Estimates for ideal, clean interfaces

hexagonal Nb2GaC (0001)/C40 NbGe2 (0001) junction / ML-predicted r2SCAN+rVV10 / work of interfacial separation: 4.45 J/m²
cubic CoSi2 (110)/orthorhombic Ag2O3 (110) junction / ML-predicted r2SCAN+rVV10 (remark: this method failed a lab check: work of separation) / work of interfacial separation: 4.91 J/m²
AlB2-type ThNi2 (0001)/cubic MgTe2 (100) junction / ML-predicted r2SCAN+rVV10 (remark: this method failed a lab check: work of separation) / work of interfacial separation: 2.14 J/m²
orthorhombic YGe (001)/orthorhombic Sr2Nb2O7 (010) junction / ML-predicted r2SCAN+rVV10 (remark: this method failed a lab check: work of separation) / work of interfacial separation: 1.25 J/m²
tetragonal ZrSiSe (001)/cubic ZnSe (100) junction / ML-predicted r2SCAN+rVV10 (remark: this method failed a lab check: work of separation) / work of interfacial separation: 0.28 J/m²
tetragonal HfSiS (001)/monoclinic Pd7Se2 (001) junction / ML-predicted r2SCAN+rVV10 / work of interfacial separation: 1.13 J/m²
cubic RbCaF3 (100)/trigonal MgCl2 (0001) junction / ML-predicted r2SCAN+rVV10 / work of interfacial separation: 0.21 J/m²
rutile IrO2 (110)/cubic TbNiSb (110) junction / ML-predicted r2SCAN+rVV10 (remark: this method failed a lab check: work of separation) / work of interfacial separation: 3.14 J/m²